Estimates, from a fitted model

Columns: ML-estimated formation enthalpy per atom [eV per atom]; ML-estimated melting point [K]
B4HfO8, -2.94 1571
Er5Ti2, -0.05 1466
GeO3, -1.12 708
Mg3O2, -2.33 1955
scandium(III) hydride, -0.52 1218
LuOs3I3Cl12, -0.88 613
P2Te3, 0.04 642
KSi13, -0.04 1276
WAl1.5Cu0.5 (P63/mmc, #194), -0.21 1803
In2Zn5, -0.02 572
Cs2MgF6 (Fm-3m), -2.76 732
BaMg2O12S3 (P63/m, #176), -2.37 1155
BH6Li3 (P21/c, #14), -0.36 589
Ge4Ni13, -0.28 1403
GaO3Tb, -3.12 2063
Ag3Bi, 0.03 819
LuNi0.7Fe0.3O2.968 (Pnma, #62), -2.63 1746
AgCNSe, 0.33 519
MgSb, -0.37 999
Cu2SiC2, 0.23 1278
Br3C, 0.00 274
CuZn2, -0.11 900
Cl2GaI3NP, -0.58 466
Ca3N6W2, -1.01 1760
H2Sn, 0.20 299
diarsenic pentaselenide (Fdd2, #43), -0.08 497
CaKN, -0.49 1160
Ba3I2Sn, -1.52 1315
NiS5, -0.21 627
HoKO2, -3.10 2236
Ba2MnSn, -0.48 1207
Na9B3P6N16, -0.84 1421